# Neural-network predictions for materials that may not exist (not calculations)

Calculations on Ni4Re2O11 (space group P321) with ML-r²SCAN+U+rVV10 yield a heat of formation of -1.38 eV/atom. Calculations on a (001) slab of tetragonal AgTmTe2 with ML-DFT-r2SCAN yield a surface formation energy of 0.38 J m-2. Calculations on the Cu2ZnGeS4(110)/rhombohedral Ga2O3(01-12) heterojunction, lattice match 2 with ML-r²SCAN+rVV10 with HSE06 band edges yield an Ev(Cu2ZnGeS4) - Ev(Ga2O3) of 2.57 eV. Calculations on tetragonal CaCoNiGe2 (calcium cobalt nickel germanide) (space group I-4m2) with ML-DFT-r2SCAN yield a shear modulus of 57 GPa. Calculations on orthorhombic Lu2NiO4 (lutetium nickel oxide) (space group Cmc2_1) with ML-DFT-HSE06 yield an ε∞ of 4.08. With ML-DFT-r2SCAN, we obtain for monoclinic GeAu2Sn2 (space group P2_1/m) a predicted band gap of 0.00 eV. With ML-DFT-r2SCAN, we obtain for Gd2Sc4O9 (space group P42/mnm) a heat of formation of -3.77 eV/atom. With an ML model of a learned potential, we obtain for amorphous As25Si26Se22S27 a volumetric mass density of 2.81 g/cm3. Calculations on the AlN(000-1)–Au5Sn interface with ML-DFT-r2SCAN yield a specific interface energy γi of 1.33 J m-2. Calculations on a KNbO3/BaZrO3 heterostructure, strained to NdScO3 (001) with an ML model of a dielectric-dependent hybrid + spin-orbit coupling (remark: this method failed a lab check) yield an Ec(BaZrO3) - Ec(KNbO3) of 2.00 eV. Calculations on Tl2WO4 (space group I4/mmm) with ML-DFT-r2SCAN yield an ε∞ of 5.97. With ML-r²SCAN+rVV10, we obtain for monoclinic C5H4N2O4Zn (space group P2_1/c) a heat of formation of -0.64 eV/atom. Calculations on monolayer Sb2Te3 on Pb(100) with ML-r²SCAN+rVV10 with HSE06 band edges (remark: this method failed a lab check) yield a Schottky barrier Φn of -0.22 eV. Calculations on Ba2Zr2Be2VIn2 (space group P3m1) with ML-DFT-r2SCAN yield a bare plasma frequency ωpl of 2.10 eV. Calculations on amorphous Dy0.7Zn0.3O1.35 on top of monolayer WS2 with ML-r²SCAN with hybrid band edges (remark: a learned potential made the glass; this method failed a lab check; 4f levels left out) yield an Ec(Dy0.7Zn0.3O1.35) - Ec(WS2) of 2.34 eV. Calculations on B8PdAu (space group P21212) with ML-r²SCAN+rVV10, quasi-harmonic to first order yield a mean linear thermal expansion coefficient at 300 K from r2SCAN of 5.5 10⁻⁶/K. With ML-r²SCAN+rVV10, we obtain for Sr3NiZn2 (space group Pnma) a predicted band gap of 0.00 eV. With ML-DFT-r2SCAN, we obtain for Y2PdAg3Mg4 (space group P-4m2) a bulk modulus of 66 GPa. Calculations on a ZnSe/Zn0.625Mg0.375Se heterostructure, strained to InP (001) with ML-HSE06 + spin-orbit coupling (remark: this method failed a lab check) yield an Ec(Zn0.625Mg0.375Se) - Ec(ZnSe) of 0.16 eV. Calculations on the CdS(10-10)–Pt2Ga3 interface with ML-r²SCAN with HSE06 band edges (remark: this method failed a lab check) yield a Schottky barrier Φn of 0.32 eV. Calculations on Ge–Si–Te–S glass (26 at.% Ge, 16 at.% Si, 42 at.% Te and 16 at.% S) with ML-DFT-r2SCAN (remark: a learned potential made the glass) yield a static relative permittivity of 15.6. Calculations on hexagonal MnZn9Ni2S12 (manganese zinc nickel sulfide) (space group P6_3/m) with ML-HSE06, on the structure from r²SCAN+rVV10 yield an ε∞ (HSE06) of 5.79. Calculations on tin germanium oxide glass (Ge/(Sn+Ge) = 0.13) with ML-r²SCAN+rVV10 (remark: a learned potential made the glass) yield a Young's modulus E of 119 GPa. With ML-r²SCAN+rVV10 with HSE06 band edges, we obtain for the monolayer WSi2N4/Mg(0001) interface (remark: this method failed a lab check) a Schottky barrier Φn of 0.71 eV. With ML-r²SCAN+rVV10 with HSE06 band edges, we obtain for the Mg(0001)/Al2O3(0001) (corundum type) interface a Schottky barrier Φn of 3.81 eV. With ML-DFT-r2SCAN, we obtain for tetragonal CuNa5O2Se (space group P4/mmm) an εs of 7.8. Calculations on a SrHf0.5Ti0.5O3/LaAl0.5Y0.5O3 heterostructure, strained to CaZrO3 (001) with an ML model of a dielectric-dependent hybrid + spin-orbit coupling (remark: this method failed a lab check) yield an Ev(SrHf0.5Ti0.5O3) - Ev(LaAl0.5Y0.5O3) of -0.11 eV. Calculations on monoclinic In3Nb4S (indium niobium sulfide) (space group Cm) with ML-r²SCAN+rVV10 yield a shear modulus of 50 GPa. Calculations on triclinic La2SnO5 (lanthanum tin oxide) (space group P1) with ML-r²SCAN+U yield an electron band mass of 0.62 mₑ. Calculations on monoclinic CoCd2SeO6 (space group P2_1/c) with ML-DFT-HSE06 yield a predicted band gap of 2.29 eV. Calculations on a (100) slab of cubic In4SbP3 (space group P-43m) (from the bulk band edges) with ML-r²SCAN+rVV10 yield a valence band maximum below the vacuum level of 4.88 eV. With ML-DFT-r2SCAN, we obtain for orthorhombic NaMoO6As (space group Pna2_1) an electron band mass of 3.7 mₑ.